Values estimated by a neural network (not simulated directly).

With ML-DFT (r2SCAN), we obtain for a (010)-oriented surface of Ir2Ni5Ge in Pbam a specific surface energy of 2.1 J/m².